Approximate values from a learned model for materials that may not exist (not simulated directly):

Calculations on Au8 Ga1 Y2 (Immm, #71) with ML-r²SCAN yield a σ_abs/V for a small spherical nanoparticle in water at λ = 400–700 nm of 20.5 μm²/μm³.